Machine-learning estimates, not calculations

* cubic Y2O3 in Ia-3, Ge_Y-Cl_i complex: estimated HSE06 (remark: shallow levels aren't counted) transition level for +2/+1 relative to the VBM 1.83 eV
* HfZrO4 in Pc, complex of the B-on-Hf substitution and substitutional Sr on the Hf site at nearest-neighbour separation, an ordered alloy: surrogate HSE06 (remark: shallow levels aren't counted) position of the 0/-1 level above the VBM 1.03 eV
* α-Al2O3, C_i-K_i complex: surrogate HSE06 (remark: shallow levels aren't counted) 0/-1 charge-state transition energy above the VBM 5.02 eV
* sinoite (Si2N2O), Ta occupying one Si site next to La on the Si sublattice: surrogate HSE06 (remark: shallow levels aren't counted) +2/+1 level, VBM-referenced 0.43 eV
* beta-Ga2O3 in C2/m, O interstitial paired with interstitial Cu at nearest-neighbour distance: estimated HSE06 (remark: shallow levels aren't counted) 0/-1 level relative to the VBM 2.83 eV
* bulk 2H-MoS2, Re on Mo's site next to Sn on Mo's site: estimated HSE06 (remark: shallow levels aren't counted) thermodynamic charge transition level (0/-1) from the valence band 0.25 eV
* C in Fd-3m, P atom occupying a C site paired with interstitial H: estimated HSE06 (remark: shallow levels aren't counted) (+2/+1) level measured from the valence band maximum 0.53 eV
* 4H-SiC, Be_Si substitution next to scandium on the carbon site: ML-HSE06 (remark: shallow levels aren't counted) +2/+1 level, VBM-referenced 0.33 eV
* 2H-WS2 in P63/mmc, 1NN complex of the La_W substitutional defect with C substituting for W: ML-predicted HSE06 (remark: shallow levels aren't counted) 0/-1 ionization level above the VBM 0.49 eV
* zinc-blende GaAs, F_i defect next to As occupying one Ga site: ML-estimated HSE06 (remark: shallow levels aren't counted) 0/-1 level relative to the VBM 0.99 eV
* zircon (ZrSiO4), nearest-neighbor pair of a K_Zr substitution and Ga in place of one Zr atom: ML-estimated HSE06 (remark: shallow levels aren't counted) -2/-3 level relative to the VBM 2.34 eV
* monoclinic ZrO2, nearest-neighbour configuration of Zr at a site normally held by O and Nb on the Zr sublattice: ML-HSE06 (remark: shallow levels aren't counted) +5/+3 charge-state transition energy above the VBM 2.7 eV
* quartz-type GeO2, complex of calcium at a germanium site and an iron atom at an interstitial site: ML-estimated HSE06 (remark: shallow levels aren't counted) energy of the +2/+1 transition above the valence band top 0.96 eV
* diamond-cubic Ge in Fd-3m, S_Ge-Te_Ge pair: ML-HSE06 (remark: shallow levels aren't counted) transition level above valence band (+2/0) 0.65 eV
* cubic Sc2O3 in Ia-3, complex of an arsenic atom occupying a scandium site and copper in place of one scandium atom: ML-estimated HSE06 (remark: shallow levels aren't counted) energy of the +3/+2 transition above the valence band top 0.13 eV
* alpha-GaN, nearest-neighbour pair of interstitial Ga and Ta substituting for Ga: ML-HSE06 (remark: shallow levels aren't counted) +1/0 thermodynamic level (from VBM) 3.04 eV